Estimates, from a fitted model

Columns: ML-estimated melting temperature [K]; ML-estimated thermal conductivity [W/(m K)]; ML-estimated bulk modulus [GPa]
K$_{0.07}$Na$_{0.93}$Cl (potassium sodium chloride) 1000 4.05 24.7
Pt-Ni compound Pt$_{0.9}$Ni$_{0.1}$ 1800 53 280
Te$_{0.31}$Se$_{0.69}$ 620 1.46 18.5
Y$_3$Tl$_3$Pt$_2$Se$_{10}$ (yttrium thallium platinum selenide) 1300 0.94 44.3
La2OF4 1800 3.17 100
CdS$_{0.5}$Te$_{0.5}$ 1300 2.93 52
GeIrPt 1500 6.3 244
Y$_4$Te$_2$N$_2$O 2000 3.08 77
AsCl$_5$ 250 1.33 7.6
CuPbBr$_4$ (copper lead bromide) 600 0.66 16.3
Li$_4$CN$_2$O 1100 4.45 40.3
LaTaF$_8$ (lanthanum tantalum fluoride) 870 1.41 41.0
Ce-Os-Al compound Ce$_{26}$Os$_8$Al$_9$ 1100 1.04 56
Tm$_4$Ag$_2$Se$_7$ (thulium silver selenide) 1600 1.19 61
Y-Zr compound YZr 1700 16.1 58
PtBr2 680 3.78 18.6
ZnB2F8 460 2.62 19.8
potassium terbium fluoride (K3TbF6) 1300 2.00 34.6
Sc$_3$S$_4$ (scandium sulfide) 2000 15.4 81
Al2Cu0.57Zn0.43O4 1900 6.5 205
GeSe$_4$SrZn 1200 1.04 35.4
Fm$\bar{3}$m (NH$_4$)$_2$IrBr$_6$ 510 1.20 16.1
ClO 160 2.28 6.7
Cs2RuCl6 750 0.73 11.8